Surrogate-model predictions

According to ML-HSE06, Ca on the Mg sublattice paired with Ga on the Mg sublattice at nearest-neighbour distance in rock-salt MgO (remark: shallow levels aren't counted) has a transition level above valence band (+1/-1) of 5.63 eV.

At the surrogate HSE06 level, a complex of the Sc-on-Hf substitution and one Mo atom in place of a host Hf atom at nearest-neighbour separation in monoclinic HfO2 (remark: shallow levels aren't counted) shows a ε(-1/-2) above the valence band maximum of 4.8 eV.

According to surrogate HSE06, the Mg_Zr-O_i pair in Hf0.5Zr0.5O2 in hafnia's polar orthorhombic form, with Hf and Zr in alternate (001) planes (remark: shallow levels aren't counted) has a transition level above valence band (+1/0) of 0.86 eV.

At the ML-predicted HSE06 level, one Br atom in place of a host Si atom and Ti occupying one C site side by side in 4H-SiC (remark: shallow levels aren't counted) shows a 0/-1 level, VBM-referenced of 2.47 eV.

According to surrogate HSE06, the Br_N-V_N pair in wurtzite GaN (remark: shallow levels aren't counted) has a ε(+3/+2) above the valence band maximum of 1.98 eV.

According to ML-predicted HSE06, Ag on Si's site next to Zr on Si's site in alpha-quartz SiO2 (P3221) (remark: shallow levels aren't counted) has a thermodynamic charge transition level (0/-1) from the valence band of 1.66 eV.

According to ML-predicted HSE06, the Si vacancy beside Se substituting for N in beta-Si3N4 (remark: shallow levels aren't counted) has a +2/+1 level relative to the VBM of 0.12 eV.

According to estimated HSE06, Fe on Zn's site next to interstitial Li in wurtzite ZnO (remark: shallow levels aren't counted) has a +2/+1 thermodynamic level (from VBM) of 1.17 eV.

According to ML-estimated HSE06, interstitial vanadium complexed with a Ga substitutional on B in hexagonal BN (remark: shallow levels aren't counted) has a (+1/0) thermodynamic transition level above the valence band edge of 3.1 eV.

At the ML-HSE06 level, the first-neighbour pair formed by the Sr_Ge substitutional defect and the Cu interstitial in argutite (GeO2) (remark: shallow levels aren't counted) shows a (0/-1) level measured from the valence band maximum of 2.65 eV.

At the estimated HSE06 level, Sn substituting for Al beside substitutional La on the Al sublattice in wurtzite AlN (remark: shallow levels aren't counted) shows a ε(+1/-1) − E_V of 4.37 eV.

According to estimated HSE06, Bi on Si's site next to interstitial Mn in diamond cubic Si (Fd-3m) (remark: shallow levels aren't counted) has a E(+1/0) − E_VBM of 0.83 eV.

At the ML-estimated HSE06 level, the 1NN complex of the Zn_Ti substitutional defect with one Al atom in place of a host Sr atom in antiferrodistortive SrTiO3 (remark: shallow levels aren't counted) shows a location of ε(+1/-1) above the valence band edge of 0.81 eV.

According to ML-estimated HSE06, substitutional P on the O site and Nb substituting for Be on neighbouring sites in wurtzite BeO (remark: shallow levels aren't counted) has a ε(+1/0) above the valence band maximum of 4.66 eV.

At the ML-HSE06 level, a nearest-neighbor pair of a tin atom occupying a zinc site and a niobium atom occupying a zinc site in InGaZnO4 (P2/m) (an ordered alloy) (remark: shallow levels aren't counted) shows a +5/+4 level relative to the VBM of 1.68 eV.

At the surrogate HSE06 level, Ca at an Al site paired with Mo replacing an Al atom in θ-Al2O3 (remark: shallow levels aren't counted) shows a (+2/+1) level measured from the valence band maximum of 1.48 eV.